Estimates, from a fitted model

Columns: ML-estimated bulk modulus [GPa]; ML-estimated average atomic volume [Å³]; ML-estimated highest zone-center phonon frequency [cm⁻¹]; ML-estimated thermal conductivity λ [W/(m K)]; ML-estimated Debye temperature [K]
Al₀.₆₆₇₅B₂Co₀.₂₂₂₅ is 190, 8.20, 997, 49.2, 922
HgH is 21, 16.08, 1036, 9.6, 113
Na₂PtCl₆ is 17, 23.8, 348, 1.19, 175
Be4Ge2O7(OH)2 is 78, 9.44, 2134, 7.3, 627
MgTiAu₂O₅ is 130, 12.11, 746, 3.76, 352
Cl₈NbRb₃ is 13, 29.3, 335, 0.58, 156
Eu₀.₉₉Y₀.₀₁B₀.₃₂Pd₃ is 130, 16.81, 301, 16.3, 226
Ti2Al2PbO8 is 80, 14.09, 958, 1.99, 403
Cs4Ge24 is 52, 24.6, 251, 5.7, 244
GdPd₃Si₀.₀₂₂B₀.₄₁₈ [Pm-3m] is 150, 16.03, 382, 16.9, 255
MgTeO3 [P21/m] is 59, 13.73, 767, 2.37, 369
Mo₂Hg₁₀Si₃O₂₀ is 80, 14.21, 1004, 1.41, 220
CsCo₂As₂ is 47, 21.6, 310, 9.5, 247
Bi2Se2.94S0.06 is 40, 28.2, 191, 0.94, 176
Sn₀.₉₂₇Si₀.₁₀₃Te is 36, 31.3, 108, 1.40, 187
SrSi₂O₅ is 110, 11.97, 1136, 2.76, 554
K₂MnV₂Br₂O₈F₂ is 29, 17.38, 978, 1.23, 258
K₃SmBr₆ is 13, 36.6, 187, 0.72, 142
Fe₂W₃O₈ is 150, 11.21, 778, 5.3, 381
Ca₂Fe is 26, 31.7, 229, 16.6, 227
MgAl₂Se₄ is 44, 23.8, 432, 2.54, 265
Ca₀.₉₆Nd₀.₀₄Ru₂P₂ is 90, 16.03, 419, 25.9, 393
HfNbScAl is 100, 19.73, 302, 16.2, 284
Rb3HPtSe2N2O6 is 25, 17.59, 1533, 1.00, 203